Ce$_2$GaW$_9$ features an ML-estimated shear modulus of 80 GPa.